| Compound | Space group | Method | Estimated least direct gap [eV] |
|---|---|---|---|
| CaCs$_4$Br$_6$ | R$\bar{3}$c | ML-HSE06 | 5.59 |
| Zn$_6$Ce$_3$Ca$_2$Br$_{28}$ | P$\bar{3}$ | ML-HSE06 | 2.01 |
| Zn$_2$MnAs$_2$O$_8$ | P2$_1$/c | ML-HSE06 | 3.21 |
| TiSc$_2$Rb$_2$S$_6$ | C2/m | ML-r²SCAN+rVV10 | 1.57 |
| HfZrSr$_2$S$_6$ | P2$_1$/c | ML-r²SCAN+rVV10 | 1.70 |
| Cs3Sc2Br9 | P63/mmc | ML-r²SCAN+U+rVV10 | 3.36 |
| SrKCs$_2$F$_5$ | Cmc2$_1$ | ML-r²SCAN+rVV10 | 6.27 |
| MnCrBr2F2 | Imm2 | ML-HSE06 | 3.00 |
| C$_{28}$H$_{16}$As$_{10}$GeO$_4$ | I$\bar{4}$ | ML-HSE06 | 3.56 |
| Ba$_2$AsF | Pca2$_1$ | ML-HSE06+D3 | 1.66 |
| Rb$_{15}$Sb$_3$I$_2$O$_{15}$ | P2$_1$3 | ML-HSE06 | 3.06 |
| AgFe2F7 | C2/c | ML-HSE06 | 2.95 |
| TaAgSe$_3$ | Pnma | ML-HSE06 | 0.78 |
| MoGaMgO$_4$ | Imma | ML-r²SCAN+U | 2.72 |
| As2TeSeI2 | Pm | ML-HSE06 | 1.46 |
| K2GeTe2S | C2/m | ML-HSE06 | 2.01 |